Estimated by a model fitted to DFT

formula  theory  remark  work of separation [J/m²]
P63/mmc Nb2GaC(0001) on Fd-3m NdMg2(111)  ML-estimated r2SCAN+rVV10  -  3.1
YCuO2(11-22)/AgGaSe2(101) interface  ML-estimated r2SCAN+rVV10  -  1
LiPb(11-20)/Ge4As2Te7(0001) interface  ML-estimated r2SCAN+rVV10  this method failed a lab check: work of separation  0.6
BaCu2Se2(101)/SrMg2Bi2(0001) interface  ML-estimated r2SCAN+rVV10  -  0.8
P4/mmm NbRu(101) on P-3m1 Nd2O2Se(01-11)  ML-estimated r2SCAN+rVV10  this method failed a lab check: work of separation  1.7
Nb3Ge(110)/ZnSe(110) interface  ML-estimated r2SCAN+rVV10  this method failed a lab check: work of separation  2.1
P6/mmm AlB2(10-12) on P-4m2 AlInAs2(001) [zincblende (100)]  ML-estimated r2SCAN+rVV10  this method failed a lab check: work of separation  1.6
Fm-3m TbAs(100) on Fd-3m C(111)  ML-estimated r2SCAN+rVV10  this method failed a lab check: work of separation  2.9
Bi2GeO5(100)/NaN3(01-12) interface  ML-estimated r2SCAN+rVV10  -  0.7
V2AlC(0001)/hexagonal ZnS(0001)A [4H polytype] interface  ML-estimated r2SCAN+rVV10  this method failed a lab check: work of separation  2.1
MoB(001)/FeAl3Si2(100) interface  ML-estimated r2SCAN+rVV10  -  3.1
WB(001)/K3AuO(110) interface  ML-estimated r2SCAN+rVV10  this method failed a lab check: work of separation  0.6
P63/mmc Ti2InN(0001) on Fm-3m ScSb(100)  ML-estimated r2SCAN+rVV10  -  2.8
CrO2(101)/YbIn(111) interface  ML-estimated r2SCAN+rVV10  -  2.6
Fe(110) on top of HfO2(210) (polar orthorhombic hafnia structure)  ML-estimated r2SCAN+rVV10  this method failed a lab check: a work of adhesion's change between two substrates  1.6
Nb3S4(10-10)/LaPb3(110) interface  ML-estimated r2SCAN+rVV10  -  1.6
hexagonal YSi2(10-10)/CaMg2Bi2(0001) interface  ML-estimated r2SCAN+rVV10  this method failed a lab check: work of separation  0.8
TiGe2(010)/Na3As(10-10) interface  ML-estimated r2SCAN+rVV10  this method failed a lab check: work of separation  0.9
Fm-3m Ag(100) on Pnnm PtGe2(010)  ML-estimated r2SCAN+rVV10  -  1.9
Cr2AlC(0001)/Sr3V2O8(0001) interface  ML-estimated r2SCAN+rVV10  this method failed a lab check: work of separation  0.6
Fe3Al(100)/Ca2Nb2O7(110) interface  ML-estimated r2SCAN+rVV10  this method failed a lab check: work of separation  1.2
LiZn(110)/Y3TaO7(100) interface  ML-estimated r2SCAN+rVV10  this method failed a lab check: work of separation  1.4
Sr2SnS4(100)/CuGaS2(110) interface  ML-estimated r2SCAN+rVV10  -  0.7
TiC(100)/RbN3(001) interface  ML-estimated r2SCAN+rVV10  this method failed a lab check: work of separation  1.1
R-3c InF3(10-14) on P2/c MgWO4(110)  ML-estimated r2SCAN+rVV10  -  2
Pm-3m NbRh3(100) on Pmmn Ag3Sn(100)  ML-estimated r2SCAN+rVV10  -  3.4
MoB(001)/PdSb2(110) interface  ML-estimated r2SCAN+rVV10  -  2.4
VB2(10-12)/In(110) interface  ML-estimated r2SCAN+rVV10  -  2.5
Ba2Nb5O9(001)/rhombohedral GeTe(11-20) interface  ML-estimated r2SCAN+rVV10  this method failed a lab check: work of separation  1
Ir3Si(110)/Y4C5(100) interface  ML-estimated r2SCAN+rVV10  -  3.3
Ni(110)/Si(111) interface  ML-estimated r2SCAN+rVV10  this method failed a lab check: work of separation  4.4
W2C(010)/Be(10-10) interface  ML-estimated r2SCAN+rVV10  -  4.2